Machine-learning estimates, not calculations

Interstitial K next to interstitial K in α-quartz SiO2 in P3221 was studied in ML-HSE06 (remark: shallow levels aren't counted), where its (+2/0) thermodynamic transition level above the valence band edge equals 5.05 eV.

Within surrogate HSE06, the lutetium–selenium complex (Lu_Si–Se_Si) in silicon (remark: shallow levels aren't counted) is found to have a (+1/0) thermodynamic transition level above the valence band edge of 0.95 eV.

The chlorine–iron complex (Cl_O–Fe_i) in monoclinic zirconia was studied in ML-estimated HSE06, where its binding energy E_b for (Cl_O–Fe_i)[0] formed from Cl_O[0] + Fe_i[0] (positive if bound) equals 0.45 eV.

Te on O's site next to interstitial F in monoclinic HfO2 in P21/c was studied in surrogate HSE06, where its binding energy E_b for (Te_O–F_i)[+1] formed from Te_O[+2] + F_i[-1] (positive if bound) equals 1.93 eV.

The fluorine–sodium complex (F_O–Na_i) in α-quartz germanium dioxide was studied in surrogate HSE06, where its binding energy E_b for (F_O–Na_i)[+2] formed from F_O[+1] + Na_i[+1] (positive if bound) equals -0.56 eV.

The copper–fluorine complex (Cu_Al–F_i) in α-alumina was studied in ML-estimated HSE06, where its binding energy E_b for (Cu_Al–F_i)[-1] formed from Cu_Al[-1] + F_i[0] (positive if bound) equals 0.87 eV.

Within ML-r2SCAN, Mn migration by the vacancy mechanism in SiC in F-43m (3C, on Si's site, paired with a vacancy of Si, charge 0) is found to have a migration barrier of 4.62 eV.

Within surrogate HSE06, the manganese–molybdenum complex (Mn_Ga–Mo_Ga) in gallium nitride is found to have a binding energy E_b for (Mn_Ga–Mo_Ga)[+3] formed from Mn_Ga[0] + Mo_Ga[+3] (positive if bound) of 0.22 eV.

The hafnium–iron complex (Hf_O–Fe_i) in hafnon (hafnium silicate) was studied in ML-HSE06 (remark: shallow levels aren't counted), where its (+3/+2) thermodynamic transition level above the valence band edge equals 3.17 eV.

Within surrogate HSE06, the indium–potassium complex (In_Ce–K_i) in fluorite ceria (remark: shallow levels aren't counted) is found to have a (+1/0) thermodynamic transition level above the valence band edge of 0.64 eV.

The phosphorus–beryllium complex (P_B–Be_i) in h-boron nitride in P63/mmc was studied in ML-estimated HSE06, where its binding energy E_b for neutral defects (positive if bound) equals 2.46 eV.

The carbon–nickel complex (C_Zn–Ni_i) in zinc oxide was studied in ML-HSE06, where its binding energy E_b for (C_Zn–Ni_i)[+4] formed from C_Zn[+2] + Ni_i[+2] (positive if bound) equals -0.81 eV.

Within estimated HSE06, the boron–yttrium complex (B_Hf–Y_Hf) in HZO in Pc (ordered mixed crystal) (remark: shallow levels aren't counted) is found to have a (+1/0) thermodynamic transition level above the valence band edge of 0.69 eV.

B on In's site next to interstitial vanadium (V, which isn't a vacancy) in zinc-blende InP in F-43m was studied in estimated HSE06 (remark: shallow levels aren't counted), where its (+1/0) thermodynamic transition level above the valence band edge equals 1.27 eV.

Within surrogate r2SCAN, migration of the niobium interstitial in zircon-type ZrSiO4 (3+ charge state) is found to have a migration barrier of 0.56 eV.

Within ML-estimated HSE06, the iron–copper complex (Fe_Ge–Cu_i) in zinc-blende SiGe in F-43m (ordered mixed crystal) is found to have a binding energy E_b for neutral defects (positive if bound) of 0.58 eV.